Estimates, from a fitted model

For each compound: ML-estimated band gap [eV]; ML-estimated thermal conductivity [W/(m K)]
CdBaGeS4 [Ama2, orthorhombic] = 3.33, 1.09
Cu2PbAs2Se6 = 1.11, 0.70
BaHgSe1.85S0.15 = 1.57, 0.361
K2BaP4O12 = 7.38, 1.29
Cd3As1.28P0.72 = 0.19, 1.61
Ge0.25Sn0.75Si2N4 = 3.68, 10.3
La2GeTe5 = 0.39, 0.81
CuBSCl2 = 3.55, 1.42
Sn0.99Pb0.01CdS3 = 1.94, 1.28
Ba1.51Sr0.49MnAg1.86Se2O2 = 1.27, 1.07
TaSr5N5 [Cm, monoclinic] = 1.69, 2.01
InAs0.62P0.38 = 0.73, 15.0
BaBRhO4 [Ccc2, orthorhombic] = 2.16, 3.36
Ga0.796In0.204As0.49Sb0.51 = 0.61, 5.4
Pr2GeSeO4 = 2.88, 2.03
Ba2Cr0.15Zn0.85Se3 = 2.11, 0.84